These calculated values have been blurred a little, so none is exact

Compound & Symmetry & Case & Method & Remark & Result \\
\hline
HfO2 & Pca21 & Si_Hf-V_Hf pair & approximate HSE06 & the host may rearrange around Si_Hf–v_Hf(0); the host may rearrange around Si_Hf–v_Hf(-2) & location of ε(0/-2) above the valence band edge 1.73 eV \\
α-Al2O3 & - & La_Al substitution next to substitutional magnesium on the aluminum sublattice & approximate HSE06 & - & transition level above valence band (0/-1) 1.31 eV \\